These calculated values have been blurred a little, so none is exact

When the (N(O)–Cu(i)) defect complex in monoclinic hafnium(IV) oxide is calculated with approximate HSE06 hybrid DFT, the binding energy (positive if they attract) (between neutral defects) is 4.55 eV.